Surrogate-model predictions for possibly hypothetical materials:

Compound & Theory & Remark & Total dielectric constant (electronic + ionic) \\
\hline
amorphous sodium oxynitride (NaO$_{0.261}$N$_{0.16}$) & ML-DFT-r2SCAN & a learned potential made the glass & 11 \\
amorphous Se$_{0.56}$As$_{0.28}$Ge$_{0.16}$ & ML-DFT-r2SCAN & a learned potential made the glass & 10 \\